Values estimated by a neural network for real and hypothetical materials.

[ML-DFT-r2SCAN] Ba2MgPd4In3 [P-4m2]: resistivity ρ at 300 K = 35.5 μΩ-cm
[ML-DFT-r2SCAN] cubic AlGaNiRh [Pm-3m, No. 221]: resistivity ρ at 300 K = 14.7 μΩ-cm
[ML-DFT-r2SCAN] V2O [P-3m1]: resistivity ρ at 300 K = 27.3 μΩ-cm
[ML-DFT-r2SCAN] tetragonal Zn2Rh5SiNi2 [P4/mbm, No. 127]: resistivity ρ at 300 K = 19.8 μΩ-cm